Throughout this document, values are a machine-learned model's estimates of what the named functional would produce, not calculations or measurements. Some random noise has been added.

Applied to Cu(111) on WSi2(001) (molybdenum disilicide structure) with 9.7e14 atoms/cm² of O between them (remark: not checked against measurements), ML-r2SCAN gives the relaxed work of adhesion as 0.6 J/m2.
Evaluating the binding energy for the V_O defect and Si at a site normally held by Sc in adjacent positions in the Sc2O3 lattice (remark: all defects neutral) with ML-HSE06 gives -0.37 eV.
Note that the ML-HSE06 binding energy (cost of moving the two defects far apart, all species neutral) for the nearest-neighbour configuration of the Hf monovacancy and one Nb atom in place of a host Hf atom in monoclinic HfO2 is about 4.2 eV.
If you need the full dissociation energy (cost of separating the cluster into a vacancy and individual dopants, all neutral) for the As4V complex in Ge, ML-HSE06 gives 6.4 eV.
Within ML-HSE06, the neutral-state binding energy for a defect pair in Ge with a single B interstitial next to a single Fe atom replacing Ge comes to 2.5 eV.
Modelling Pt(111)/fluorite-type PbF2(111) with H impurities at 3.3e14 cm⁻² between film and substrate (remark: not checked against measurements) with ML-r2SCAN, one finds that the relaxed work of separation is 0.34 J/m².
Applied to the first-neighbour pair formed by Zn on the Ge sublattice and a single W interstitial in SiGe (F-43m) (remark: all defects neutral), ML-HSE06 gives the binding energy as about 1.45 eV.
The ML-r2SCAN functional places the bulk-to-interface segregation energy for an interface between CaGe and Ge(110) containing an extra S atom between lattice sites (remark: an idealized interface) at about -2.6 eV.
